Q: What does ML-r²SCAN+rVV10 give for B1 KI(110) deposited on orthorhombic MoP2(010) (remark: this method failed a lab check)?
A: The work of separation W_sep is 0.35 J m⁻².